ML estimates for real and hypothetical materials

Calculations on β-nickel diphosphate with ML-HSE06 yield an estimated energy gap of 5.39 eV.

With ML-r2SCAN+U, we obtain for monostrontium ruthenate (SrRuO3) (P21/m) (remark: without LO-TO splitting) a maximum zone-center phonon frequency (no LO-TO splitting) of 718 cm^-1.

Calculations on a-Si27.7Zr8.3O48N16 with ML-r2SCAN with HSE06's shift (remark: a learned potential made the glass; this method failed a lab check) yield an estimated optical band gap E_g from the Tauc plot of 4.25 eV.

With ML-r2SCAN, we obtain for neptunium(V) oxide (Np2O5) (C2/c) a modulus of rigidity of 52 GPa.

Calculations on the β-(Al0.25Ga0.75)2O3/β-Al0.5In0.5GaO3 heterojunction (substrate: β-Al0.25Ga1.75O3(010)) with an ML model of a dielectric-dependent hybrid+SOC (remark: this method failed a lab check) yield a barrier height for electrons going from β-Al0.5Ga1.5O3 to β-Al0.5In0.5GaO3 of -0.63 eV.

Calculations on the NaNbO3/KTaO3 heterojunction (substrate: LaAl0.75Ga0.25O3(001)) with an ML model of a dielectric-dependent hybrid+SOC (remark: this method failed a lab check) yield a barrier height for electrons going from NaNbO3 to KTaO3 of 0.27 eV.

Calculations on GeOTh (Cmmm) with ML-PBEsol yield an estimated energy gap of 0.00 eV.

With ML-r2SCAN, we obtain for the MnSi/ZnSe (001) interface a specific interface energy γ_i of 2.22 J m-2.

Calculations on DyMgSi9Ni6Ir (R3m) with ML-r2SCAN yield an E_f of -0.55 eV/atom.

With ML-r2SCAN, we obtain for a (10-10)-oriented CaCo2 surface (P63/mmc) a surface formation energy of 0.95 J m-2.

Calculations on a-Hf20.8La8.2Al6.8O64.2 with ML-r2SCAN with HSE06's shift (remark: a learned potential made the glass; this method failed a lab check) yield an estimated optical band gap E_g from the Tauc plot of 5.60 eV.

Calculations on a dilute In solute in Cu (Fm-3m) with ML-r2SCAN yield a dissolution energy from the elemental solute of 0.38 eV.

With ML-r2SCAN, we obtain for the ScIr2/BeTe (110) interface a specific interface energy γ_i of 0.35 J m-2.

Calculations on the (021) surface of Sb3S (Cmcm) with ML-r2SCAN+rVV10 yield a surface formation energy of 0.30 J m-2.

Calculations on AlBrS (P42/mmc) with ML-r2SCAN yield a static relative permittivity of 7.3.

Calculations on F6Ni2S2 (C2/m) with ML-r2SCAN+rVV10 yield an estimated energy gap of 0.85 eV.

Calculations on amorphous barium-tin-phosphorus (23 at.% Ba, 21 at.% Sn and 56 at.% P) with ML-r2SCAN with HSE06's shift (remark: a learned potential made the glass; this method failed a lab check) yield an estimated optical band gap E_g from the Tauc plot of 1.56 eV.

With ML-PBEsol, we obtain for Dy4C3O (R-3m) a compression modulus of 137 GPa.

With ML-r2SCAN+rVV10, we obtain for Pr2O2S (0001) with a MgCu2 (100) overlayer (remark: this method failed a lab check) a work per unit area to separate the interface into two free surfaces of 1.16 J m-2.

Calculations on a-Ta23.5Zr5.9O70.6 with ML-r2SCAN+rVV10 (remark: a learned potential made the glass) yield an E-modulus of 98 GPa.

With ML-r2SCAN, we obtain for CoCsO3Y (Pnma) an E_f of -2.31 eV/atom.

With ML-r2SCAN, we obtain for Al6CaY (P4/mmm) a modulus of rigidity of 53 GPa.

Calculations on amorphous zirconium-antimony-nitrogen (41 at.% Zr, 53 at.% Sb and 6 at.% N, density 2.448 g/cm³) with ML-r2SCAN (remark: a learned potential made the glass) yield an ε_s of 20.7.

Calculations on a (021)-oriented Cu2O3Ra surface (Cmmm) with ML-r2SCAN yield a surface formation energy of 0.74 J m-2.